# Learned estimates of DFT results for real and hypothetical materials (not simulated directly)

When Fe2SeO6 in P42/mnm is calculated with ML-r²SCAN+rVV10, the predicted Eg is 1.16 eV.